Estimates, from a fitted model

# ML-estimated mean atomic volume [Å³]
ThCo2In9 | 22.1
SmAmBi2S4Cl4 | 25.0
UAl3(WO3)2 | 11.54
Y8Th7S22 (Ccc2) | 22.9
Ca12AcTe3Br21 | 31.8
ThCo2SiC | 14.20
UWO | 15.31